Q: What does ML-HSE give for the (100) surface of C6Rb8ZnO4 (C2/c) (from the bulk band edges)?
A: The ionization potential is 2.54 eV.

Q: What does ML-r²SCAN give for a (101)-oriented tetragonal Be1 P2 surface (P41212) (from the bulk band edges)?
A: The ionization potential is 5.83 eV.

Q: What does ML-HSE give for a (10-1)-oriented monoclinic F7 Rb2 Re1 surface (C2/c) (from the bulk band edges)?
A: The ionization potential is 7.23 eV.

Task: estimate the ML-r²SCAN result for a (110)-oriented triclinic Li6 O15 Sb2 Si2 Ta2 surface (P-1) (from the bulk band edges).
Answer: ionization potential 6.21 eV

Q: What does ML-r2SCAN+U give for a (101)-oriented monoclinic Ni3 O8 P2 surface (P21/c) (from the bulk band edges)?
A: The ionization potential is 8.02 eV.

Task: estimate the ML-HSE result for a (0001)-oriented rhombohedral F6 Ga1 Te1 surface (R-3) (from the bulk band edges).
Answer: ionization potential 7.42 eV

Q: What does ML-r²SCAN give for a (10-1)-oriented triclinic Ca1 Ge1 S3 surface (P-1) (from the bulk band edges)?
A: The ionization potential is 6.05 eV.

Q: What does ML-r²SCAN give for a (001)-oriented tetragonal Be2 Cu1 Ga1 Se4 surface (I-42m) (from the bulk band edges)?
A: The ionization potential is 5.05 eV.

Task: estimate the ML-HSE result for a (10-10)-oriented hexagonal Ba1 Co4 O7 surface (P63/m) (from the bulk band edges).
Answer: ionization potential 6.04 eV

Q: What does ML-r²SCAN give for the (001) surface of TlGd2CuS4 (Cmcm) (from the bulk band edges)?
A: The ionization potential is 4.93 eV.

Task: estimate the ML-r²SCAN result for a (30-4)-oriented monoclinic B2 Ca1 O4 surface (P21) (from the bulk band edges).
Answer: ionization potential 6.85 eV

Task: estimate the ML-HSE result for a (010)-oriented triclinic C28H30N4O4 surface (P-1) (from the bulk band edges).
Answer: ionization potential 5.60 eV

Q: What does ML-r²SCAN give for a (10-10)-oriented hexagonal B1 N6 Si3 Y1 surface (P-62c) (from the bulk band edges)?
A: The ionization potential is 5.45 eV.

Task: estimate the ML-HSE result for a (001)-oriented tetragonal F1 La1 S1 surface (P4/nmm) (from the bulk band edges).
Answer: ionization potential 6.98 eV

Q: What does ML-r²SCAN give for a (0001)-oriented hexagonal Al3 C3 Y1 surface (P63/mmc) (from the bulk band edges)?
A: The ionization potential is 1.86 eV.

Q: What does ML-HSE give for the (10-2) surface of Na7H4SF7 (P21/c) (from the bulk band edges)?
A: The ionization potential is 5.71 eV.

Q: What does ML-HSE give for a (001)-oriented triclinic Br10 C10 F12 S8 surface (P-1) (from the bulk band edges)?
A: The ionization potential is 6.27 eV.

Q: What does ML-r²SCAN give for a (010)-oriented orthorhombic In1 O4 V1 surface (Pnna) (from the bulk band edges)?
A: The ionization potential is 7.81 eV.

Q: What does ML-HSE give for a (010)-oriented orthorhombic Ge1 O4 Sn2 surface (Pbam) (from the bulk band edges)?
A: The ionization potential is 5.04 eV.

Q: What does ML-HSE give for a (10-1)-oriented monoclinic Mg1 Nb2 O6 surface (C2/m) (from the bulk band edges)?
A: The ionization potential is 8.65 eV.

Q: What does ML-HSE give for the (11-20) surface of La2AgPO2 (P3m1) (from the bulk band edges)?
A: The ionization potential is 3.26 eV.

Task: estimate the ML-HSE result for a (001)-oriented orthorhombic Cl1 H1 Ni1 O1 surface (Pnma) (from the bulk band edges).
Answer: ionization potential 7.32 eV

Task: estimate the ML-r2SCAN+U result for a (010)-oriented orthorhombic O7 Sn4 Zn2 surface (Cmce) (from the bulk band edges).
Answer: ionization potential 5.37 eV

Q: What does ML-r2SCAN+rVV10 give for a (010)-oriented orthorhombic Ni1 Rb2 Se2 surface (Immm) (from the bulk band edges)?
A: The ionization potential is 4.30 eV.